ML-HSE gives a Ca self-interstitial in CaZn₂TeO₆ in R3 (remark: further charges may be stable) a (+/0) donor level above the valence band of 3.58 eV. ML-HSE gives Ge on Ga's site in Ga4AlSb5 in R3m (remark: further charges may be stable) a (+/0) donor level above the valence band of 0.96 eV. ML-r2SCAN with HSE06 band edges gives La substituting for Ba in BaY₂Si₂O₇F₂ in P1̄ (remark: further charges may be stable) a (+/0) donor level above the valence band of 5.65 eV. ML-r2SCAN with HSE06 band edges gives F substituting for S in Co₃InSnS₂ in R3̄m (remark: further charges may be stable) a (+/0) donor level above the valence band of 0.49 eV. ML-r2SCAN+rVV10 with HSE06 band edges gives a Te-on-Zn antisite in ordered ZnTe₀.₂₅Se₀.₇₅ in P4̄3m (remark: further charges may be stable) a (+/0) donor level above the valence band of 0.70 eV. ML-HSE gives a Se vacancy defect in ZnSe in F4̄3m (remark: further charges may be stable) a (+/0) donor level above the valence band of 1.39 eV. ML-r2SCAN with HSE06 band edges gives Al on C's site in C18H19N in C2 (remark: further charges may be stable) a (+/0) donor level above the valence band of 1.43 eV. ML-HSE gives a S-on-Zn antisite in ordered Mg₀.₇₅Zn₀.₂₅S in P4̄3m (remark: further charges may be stable) a (+/0) donor level above the valence band of 1.00 eV. ML-HSE predicts that a Sr vacancy defect in Sr₃Th₃InAsP₆ in P4̄m2 (remark: further charges may be stable) has a (+/0) donor level above the valence band of 0.23 eV. ML-r2SCAN with HSE06 band edges gives Fe substituting for As in AuGeAs in C2 (remark: further charges may be stable) a (+/0) donor level above the valence band of 0.08 eV. ML-r2SCAN+rVV10 with HSE06 band edges predicts that F substituting for S in ordered Hf₀.₇₅Zr₀.₂₅S₂ in R3̄m (remark: further charges may be stable) has a (+/0) donor level above the valence band of 1.65 eV. ML-HSE predicts that F substituting for O in Ni₃TeO₆ in R3̄ (remark: further charges may be stable) has a (+/0) donor level above the valence band of 3.11 eV. ML-HSE predicts that Te on Ge's site in Ge2Te3 in P-31c (remark: further charges may be stable) has a (+/0) donor level above the valence band of 0.45 eV. ML-r2SCAN with HSE06 band edges gives a Ga vacancy defect in ordered In₁.₅Ga₀.₅S₃ in R3̄ (remark: further charges may be stable) a (+/0) donor level above the valence band of 1.30 eV. ML-r2SCAN with HSE06 band edges gives Cl substituting for O in Mg₂TiO₄ in P4₁22 (remark: further charges may be stable) a (+/0) donor level above the valence band of 4.11 eV. ML-HSE predicts that O vacancy in SrSnO3 in R-3 (remark: further charges may be stable) has a (+/0) donor level above the valence band of 2.79 eV. ML-HSE gives Eu substituting for Pb in Pb₃GeO₅ in P2₁ (remark: further charges may be stable) a (+/0) donor level above the valence band of 1.79 eV. ML-r2SCAN+rVV10 with HSE06 band edges gives interstitial H in MgHgCd2Se4 in I-42m (remark: further charges may be stable) a (+/0) donor level above the valence band of 1.58 eV. ML-r2SCAN with HSE06 band edges gives F substituting for O in Mg₂SiO₄ in P3̄m1 (remark: further charges may be stable) a (+/0) donor level above the valence band of 5.65 eV. ML-HSE predicts that Al substituting for Be in Cd₃BeS₄ in I4̄2m (remark: further charges may be stable) has a (+/0) donor level above the valence band of 2.74 eV. ML-HSE gives a N vacancy defect in ZnBeSi₂N₄ in I4̄ (remark: further charges may be stable) a (+/0) donor level above the valence band of 3.83 eV. ML-r2SCAN with HSE06 band edges predicts that Sb substituting for Sn in Ga₄SnS₇ in Pc (remark: further charges may be stable) has a (+/0) donor level above the valence band of 2.21 eV. ML-HSE gives an interstitial H atom in Tb₂S₃ in Pnma (remark: further charges may be stable; 4f levels left out) a (+/0) donor level above the valence band of 1.28 eV. ML-HSE predicts that Cu substituting for Ge in ordered Ge₀.₅Si₀.₅S₂ in I4̄ (remark: further charges may be stable) has a (+/0) donor level above the valence band of 0.34 eV.